Rough figures, taken from calculations and perturbed at random.

Note that the approximate r2SCAN+rVV10 with HSE06 band edges valence band offset Ev(AlGaN2) − Ev(BN) for orthorhombic AlGaN2 (100) [wurtzite (11-20)] grown on c-BN (110) is 0.83 eV.
Question: For Fdd2 Ag2O3(110) on Pnma SrV2O6(101), what is the valence band offset Ev(Ag2O3) − Ev(SrV2O6) in approximate r2SCAN+rVV10 with HSE06 band edges? Answer: 0.7 eV.
Going by approximate r2SCAN+rVV10 with HSE06 band edges, the valence band offset Ev(OsAs2) − Ev(GeO2) for orthorhombic OsAs2 (010) grown on tetragonal GeO2 (101) should be 1.91 eV.
If approximate r2SCAN+rVV10 with HSE06 band edges is used for trigonal BaMg2Sb2 (0001) grown on orthorhombic Sb2Se3 (100), the resulting valence band offset Ev(BaMg2Sb2) − Ev(Sb2Se3) is about 1.08 eV.
Result for P63mc BeO(11-20) on I23 Bi12GeO20(100), approximate r2SCAN+rVV10 with HSE06 band edges level, valence band offset Ev(BeO) − Ev(Bi12GeO20): about -0.87 eV.
The approximate r2SCAN+rVV10 with HSE06 band edges value of the valence band offset Ev(AgScSe2) − Ev(Sr2Ge) for trigonal AgScSe2 (10-12) grown on orthorhombic Sr2Ge (010) is about -0.3 eV.
Checked the approximate r2SCAN+rVV10 with HSE06 band edges valence band offset Ev(Ca2SnO4) − Ev(ZrSe3) for orthorhombic Ca2SnO4 (101) grown on monoclinic ZrSe3 (001) and got about -0.45 eV.
For Fm-3m TmN(100) on P-4m2 HgCdTe2(001) [zincblende (100)] (remark: 4f levels left out), we find the approximate r2SCAN+rVV10 with HSE06 band edges valence band offset Ev(TmN) − Ev(HgCdTe2) to be about 0.42 eV.
Density functional theory with approximate r2SCAN+rVV10 with HSE06 band edges puts the valence band offset Ev(SrV2O6) − Ev(GaGeTe) for orthorhombic SrV2O6 (001) grown on α-GaGeTe (0001) at -3.9 eV.
We consider Fm-3m Rb2O(111) on P63mc CdS(0001)A, for which the approximate r2SCAN+rVV10 with HSE06 band edges valence band offset Ev(Rb2O) − Ev(CdS) is 0.00 eV.
When cubic AlP (100) grown on tetragonal AlInAs2 (001) [zincblende (100)] is treated with approximate r2SCAN+rVV10 with HSE06 band edges, the valence band offset Ev(AlP) − Ev(AlInAs2) is -0.3 eV.
For a system consisting of R-3 BaSnF6(01-12) on F-43m TiCoSb(110), the approximate r2SCAN+rVV10 with HSE06 band edges valence band offset Ev(BaSnF6) − Ev(TiCoSb) is -6.04 eV.
Note on zinc-blende ZnTe (111)B grown on rhombohedral Ga2O3 (0001): valence band offset Ev(ZnTe) − Ev(Ga2O3) with approximate r2SCAN+rVV10 with HSE06 band edges is about 1.82 eV.
Here the valence band offset Ev(BaAgSb) − Ev(InP) for hexagonal BaAgSb (0001) grown on cubic InP (111)B is given by approximate r2SCAN+rVV10 with HSE06 band edges as about 1.1 eV.
In the case of SiO2 (101) [P41212] grown on cubic Mg2Sn (111), the valence band offset Ev(SiO2) − Ev(Mg2Sn) from approximate r2SCAN+rVV10 with HSE06 band edges is -5.82 eV.
For hexagonal CdS (11-20) grown on rhombohedral BaSiF6 (10-10), the approximate r2SCAN+rVV10 with HSE06 band edges valence band offset Ev(CdS) − Ev(BaSiF6) is about 4.49 eV.
The valence band offset Ev(AlInN2) − Ev(Cu3TaTe4) for Pmc21 AlInN2(100) [wurtzite (11-20)] on P-43m Cu3TaTe4(110), according to approximate r2SCAN+rVV10 with HSE06 band edges, is about -1.01 eV.
